Estimates for ideal, clean interfaces

interface between Li(110) and B-terminated NbB2(0001) (aluminium diboride type) / estimated r2SCAN+rVV10 (remark: this method has passed no lab check, and failed one on pairs that react) / work of separation 3.82 J/m^2
interface between K(110) and HfSi(210) (FeB type) / estimated r2SCAN+rVV10 (remark: this method has passed no lab check, and failed one on pairs that react) / work of separation 0.85 J/m^2
ZnAl2O4(111) (Fd-3m)/GeSb2Te4(0001) (R-3m) interface / estimated r2SCAN+rVV10 / work of separation 1.01 J/m^2
La(100) (Fm-3m)/Hf(10-10) (P63/mmc) interface / estimated r2SCAN+rVV10 / work of separation 2.61 J/m^2
ScB12(111) (Fm-3m)/VIr3(111) (Pm-3m) interface / estimated r2SCAN+rVV10 / work of separation 6.1 J/m^2
Mo(110) (Im-3m)/SbI3(0001) (R-3) interface / estimated r2SCAN+rVV10 (remark: this method failed a lab check: work of separation) / work of separation 1.72 J/m^2
ScAl3(111) (Pm-3m)/TaN(11-20) (P-6m2) interface / estimated r2SCAN+rVV10 / work of separation 3.43 J/m^2
TbHg(100) (Pm-3m)/ZnGa2S4(100) (I-4) interface / estimated r2SCAN+rVV10 (remark: this method failed a lab check: work of separation) / work of separation 2.83 J/m^2
ScRh3(110) (Pm-3m)/Bi2S3(100) (Pnma) interface / estimated r2SCAN+rVV10 (remark: this method failed a lab check: work of separation) / work of separation 2.27 J/m^2
I4/m Ti5Te4(100) on Fm-3m KI(100) / estimated r2SCAN+rVV10 (remark: this method failed a lab check: work of separation) / work of separation 0.19 J/m^2
RuO2(110) (P42/mnm)/PdSb2(110) (Pa-3) interface / estimated r2SCAN+rVV10 / work of separation 1.63 J/m^2
R3c LiTaO3(11-20) on P42/mnm FeF2(001) / estimated r2SCAN+rVV10 / work of separation 1.54 J/m^2
C2/m Pt3Si(11-1) on Pnma Sr2Sn(100) / estimated r2SCAN+rVV10 (remark: this method failed a lab check: work of separation) / work of separation 2.27 J/m^2
Fe2B(001) (I4/mcm)/NdSb(100) (Fm-3m) interface / estimated r2SCAN+rVV10 / work of separation 2.47 J/m^2
V3Si(110) (Pm-3n)/ScS(100) (Fm-3m) interface / estimated r2SCAN+rVV10 / work of separation 2.2 J/m^2
NbN(10-11) (P-6m2)/Sn(101) (I41/amd) interface / estimated r2SCAN+rVV10 / work of separation 2.62 J/m^2
PtIn2(110) (Fm-3m)/HgF2(110) (Fm-3m) interface / estimated r2SCAN+rVV10 (remark: this method failed a lab check: work of separation) / work of separation 2.17 J/m^2
Imma BaAg2(112) on Fm-3m Th(111) / estimated r2SCAN+rVV10 / work of separation 1.64 J/m^2
interface between Sr(111) and CeO2(110) (fluorite type) / estimated r2SCAN+rVV10 (remark: this method failed a lab check: a work of adhesion's change between two substrates) / work of separation 2.18 J/m^2
NbGa3(101) (I4/mmm)/GeO2(10-11) (P3121) interface / estimated r2SCAN+rVV10 (remark: this method failed a lab check: work of separation) / work of separation 2.12 J/m^2
Bi2SiO5(100) (Cmc21)/CaTiO3(010) (Pnma) interface / estimated r2SCAN+rVV10 / work of separation 1.68 J/m^2
Ta(110) (Im-3m)/TiPtGe(110) (F-43m) interface / estimated r2SCAN+rVV10 (remark: this method failed a lab check: work of separation) / work of separation 4.24 J/m^2
CuInO2(11-20) (R-3m)/RuGa2(111) (Fddd) interface / estimated r2SCAN+rVV10 / work of separation 2.13 J/m^2
interface between Ta(110) and V2C(111) (ζ-Fe2N type) / estimated r2SCAN+rVV10 (remark: this method has passed no lab check, and failed one on pairs that react) / work of separation 4.5 J/m^2